tetragonal BaRh2SbAs (I4mm) by ML-r2SCAN meta-GGA => Im ε_inter at ħω = 2 eV 12.1
monoclinic La6SbTe5 (C2/m) by ML-r2SCAN+rVV10 => Im ε_inter at ħω = 2 eV 3.13
trigonal ZnInSnSb3 (P3m1) by ML-r2SCAN meta-GGA => Im ε_inter at ħω = 2 eV 11.7
monoclinic Mn3GaRe4Au (Pm) by ML-r2SCAN meta-GGA => Im ε_inter at ħω = 2 eV 28.5
orthorhombic Y2Pt4Zn5 (Cmc21) by ML-r2SCAN meta-GGA => Im ε_inter at ħω = 2 eV 15.4
cubic Co2GaAl (Fm-3m) by ML-r2SCAN meta-GGA => Im ε_inter at ħω = 2 eV 17.8
tetragonal MgZr2Ir5Si2 (P4/mbm) by ML-r2SCAN meta-GGA => Im ε_inter at ħω = 2 eV 18.1
TiCuMo6 (Amm2) by ML-r2SCAN meta-GGA => Im ε_inter at ħω = 2 eV 31.1
trigonal La2PdAu3Sn2 (P3m1) by ML-r2SCAN meta-GGA => Im ε_inter at ħω = 2 eV 12.6
rhombohedral BaMnGa2 (R-3m) by ML-r2SCAN meta-GGA => Im ε_inter at ħω = 2 eV 13.4
Pd2InSn2 (P4/mbm) by ML-r2SCAN meta-GGA => Im ε_inter at ħω = 2 eV 25.9
rhombohedral La3Pd2C7 (R-3m) by ML-r2SCAN meta-GGA => Im ε_inter at ħω = 2 eV 8.2
Ca2Zn2Ge4BiPd12 (I-4) by ML-r2SCAN meta-GGA => Im ε_inter at ħω = 2 eV 17.8
orthorhombic Ga3ZrAl2 (Amm2) by ML-r2SCAN meta-GGA => Im ε_inter at ħω = 2 eV 36.6
monoclinic PtPd4Ni (C2/m) by ML-r2SCAN meta-GGA => Im ε_inter at ħω = 2 eV 19.5
monoclinic Sc8Rh2O (C2/m) by ML-r2SCAN meta-GGA => Im ε_inter at ħω = 2 eV 15.1
rhombohedral Ca4AlZn2Ir2 (R3m) by ML-r2SCAN meta-GGA => Im ε_inter at ħω = 2 eV 11.7
tetragonal Y2Mg4FeCu2Ag (I4/mmm) by ML-r2SCAN meta-GGA => Im ε_inter at ħω = 2 eV 13.4
rhombohedral PdPt3Sb8 (R-3) by ML-r2SCAN meta-GGA => Im ε_inter at ħω = 2 eV 34.6
tetragonal Ba8Sb (I4/mmm) by ML-r2SCAN meta-GGA => Im ε_inter at ħω = 2 eV 9.3
La3Mg2ZrZn6Bi8 (P-4m2) by ML-r2SCAN meta-GGA => Im ε_inter at ħω = 2 eV 23.1
cubic La2CuZn (Fm-3m) by ML-r2SCAN meta-GGA => Im ε_inter at ħω = 2 eV 19.2
monoclinic MgSc6Al3Ga3Ag7 (P2/m) by ML-r2SCAN meta-GGA => Im ε_inter at ħω = 2 eV 17.6
hexagonal MgNiRh2B (P-62m) by ML-r2SCAN meta-GGA => Im ε_inter at ħω = 2 eV 21.9
cubic SrCu4Pt12 (Im-3) by ML-r2SCAN meta-GGA => Im ε_inter at ħω = 2 eV 21.3
cubic Au3TiO4 (P-43m) by ML-r2SCAN+rVV10 => Im ε_inter at ħω = 2 eV 1.66
tetragonal BaPd2Ge2 (I4/mmm) by ML-r2SCAN meta-GGA => Im ε_inter at ħω = 2 eV 10.3
hexagonal Sc3Ir2Au3 (P-62m) by ML-r2SCAN meta-GGA => Im ε_inter at ħω = 2 eV 16.6
monoclinic copper antimony ditelluride (CuSbTe2) (Cm) by ML-r2SCAN+rVV10 => Im ε_inter at ħω = 2 eV 22.7
orthorhombic Ta8Zn21Ag3 (Cmc21) by ML-r2SCAN meta-GGA => Im ε_inter at ħω = 2 eV 22.3
orthorhombic IrCu3 (Pmmn) by ML-r2SCAN meta-GGA => Im ε_inter at ħω = 2 eV 26.4
hexagonal YCuNb (P-62m) by ML-r2SCAN meta-GGA => Im ε_inter at ħω = 2 eV 21.3